Machine-learning estimates, not calculations

When the monoclinic TaSe$_3$(10$\bar{2}$)/rhombohedral Sb$_2$Te$_2$Se(0001) interface is calculated with ML-r2SCAN+rVV10 (remark: this method failed a lab check: work of separation), the work of separation W$_{sep}$ is 0.22 J/m^2.
When the cubic CeO$_2$(111)/rhombohedral Bi$_2$Te$_2$Se(0001) interface is calculated with ML-r2SCAN+rVV10, the work of separation W$_{sep}$ is 0.31 J/m^2.
When the cubic Ni$_3$Ge(111)/bcc Cs(110) interface is calculated with ML-r2SCAN+rVV10, the work of separation W$_{sep}$ is 1.13 J/m^2.
We ran ML-r2SCAN+rVV10 on the cubic TmMg(100)/tetragonal CuAu(110) interface and found that its work of separation W$_{sep}$ is 3.28 J/m^2.
When the cubic TiIr$_3$(111)/orthorhombic PtGe$_2$(110) interface is calculated with ML-r2SCAN+rVV10, the work of separation W$_{sep}$ is 3.01 J/m^2.
We ran ML-r2SCAN+rVV10 on the orthorhombic Sb$_2$S$_3$(101)/orthorhombic LiC(011) interface and found that its work of separation W$_{sep}$ is 0.34 J/m^2.
When the cubic Ba$_2$MgWO$_6$(110)/spinel Co$_3$O$_4$(110) interface is calculated with ML-r2SCAN+rVV10, the work of separation W$_{sep}$ is 1.56 J/m^2.
We ran ML-r2SCAN+rVV10 on C2/m NbAs2(20-1) on Fm-3m CeO2(111) (remark: this method failed a lab check: work of separation) and found that its work of separation W$_{sep}$ is 1.09 J/m^2.
When the cubic HfW$_2$(100)/tetragonal CaMoO$_4$(001) interface is calculated with ML-r2SCAN+rVV10 (remark: this method failed a lab check: work of separation), the work of separation W$_{sep}$ is 2.85 J/m^2.
When the orthorhombic Pt$_2$Ge$_3$(100)/tetragonal BaAu$_2$O$_4$(100) interface is calculated with ML-r2SCAN+rVV10 (remark: this method failed a lab check: work of separation), the work of separation W$_{sep}$ is 2.82 J/m^2.
When the cubic Ir(100)/hexagonal K$_3$P(0001) interface is calculated with ML-r2SCAN+rVV10 (remark: this method failed a lab check: work of separation), the work of separation W$_{sep}$ is 1.01 J/m^2.
When the tetragonal V$_3$B$_2$(201)/cubic NaBr(110) interface is calculated with ML-r2SCAN+rVV10 (remark: this method failed a lab check: work of separation), the work of separation W$_{sep}$ is 0.9 J/m^2.
When the NiAs-type RhTe(10$\bar{1}$0)/fcc Au(100) interface is calculated with ML-r2SCAN+rVV10, the work of separation W$_{sep}$ is 1.27 J/m^2.
We ran ML-r2SCAN+rVV10 on the hexagonal ZrNi$_3$(10$\bar{1}$0)/antiperovskite Sr$_3$BiN(100) interface (remark: this method failed a lab check: work of separation) and found that its work of separation W$_{sep}$ is 1.82 J/m^2.
We ran ML-r2SCAN+rVV10 on the cubic ScSb(100)/orthorhombic CaBr$_2$(100) interface (remark: this method failed a lab check: work of separation) and found that its work of separation W$_{sep}$ is 0.46 J/m^2.
We ran ML-r2SCAN+rVV10 on the tetragonal Zr$_3$Si(100)/cubic LuMg(110) interface and found that its work of separation W$_{sep}$ is 2.69 J/m^2.
When Fm-3m PbSe(100) on P4/nmm NdOCl(001) is calculated with ML-r2SCAN+rVV10, the work of separation W$_{sep}$ is 0.25 J/m^2.
We ran ML-r2SCAN+rVV10 on Pm-3m LuPd(110) on Pnma Pt2Ge3(100) and found that its work of separation W$_{sep}$ is 2.99 J/m^2.
When I4/mcm Nb5Ge3(101) on Pbcm CaNb2O4(010) is calculated with ML-r2SCAN+rVV10 (remark: this method failed a lab check: work of separation), the work of separation W$_{sep}$ is 1.42 J/m^2.
We ran ML-r2SCAN+rVV10 on the hexagonal V$_2$AlC(0001)/cubic ScPd$_3$(111) interface and found that its work of separation W$_{sep}$ is 4.7 J/m^2.
When the α-AlAsO$_4$(01$\bar{1}$2)/tetragonal SnO$_2$(110) interface is calculated with ML-r2SCAN+rVV10, the work of separation W$_{sep}$ is 1.48 J/m^2.
When the 413 MAX phase AlTi$_4$N$_3$(0001)/tetragonal Ti$_3$Ge(101) interface is calculated with ML-r2SCAN+rVV10, the work of separation W$_{sep}$ is 4.09 J/m^2.
When the hexagonal Ru(10$\bar{1}$0)/tetragonal Hf$_2$Si(211) interface is calculated with ML-r2SCAN+rVV10, the work of separation W$_{sep}$ is 5.4 J/m^2.
When the tetragonal CoPt(101)/cubic RbCaF$_3$(110) interface is calculated with ML-r2SCAN+rVV10 (remark: this method failed a lab check: work of separation), the work of separation W$_{sep}$ is 0.68 J/m^2.
We ran ML-r2SCAN+rVV10 on the B2 TiRe(111)/hexagonal MoSe$_2$(0001) interface (remark: this method failed a lab check: work of separation) and found that its work of separation W$_{sep}$ is 1.56 J/m^2.
When a film of Ce(001) on La$_2$SiO$_5$(100) is calculated with ML-r2SCAN+rVV10 (remark: this method failed a lab check: a work of adhesion's change between two substrates), the work of separation W$_{sep}$ is 1.22 J/m^2.
We ran ML-r2SCAN+rVV10 on the cubic TbHg(100)/β′-NbRu(101) interface and found that its work of separation W$_{sep}$ is 3.23 J/m^2.
We ran ML-r2SCAN+rVV10 on the rhombohedral KPrO$_2$(10$\bar{1}$4)/cubic SrN$_2$O$_6$(110) interface and found that its work of separation W$_{sep}$ is 0.68 J/m^2.
When the chalcopyrite MgGeP$_2$(100)/tetragonal LuVO$_4$(110) interface is calculated with ML-r2SCAN+rVV10, the work of separation W$_{sep}$ is 0.94 J/m^2.
When the cubic LuRh$_2$(100)/tetragonal AgYTe$_2$(001) interface is calculated with ML-r2SCAN+rVV10 (remark: this method failed a lab check: work of separation), the work of separation W$_{sep}$ is 1.67 J/m^2.
When Pm-3m Ti3InN(100) on Fm-3m BaS(100) is calculated with ML-r2SCAN+rVV10 (remark: this method failed a lab check: work of separation), the work of separation W$_{sep}$ is 0.87 J/m^2.
We ran ML-r2SCAN+rVV10 on the monoclinic TaAs$_2$(20$\bar{1}$)/trigonal CaMg$_2$N$_2$(0001) interface (remark: this method failed a lab check: work of separation) and found that its work of separation W$_{sep}$ is 1 J/m^2.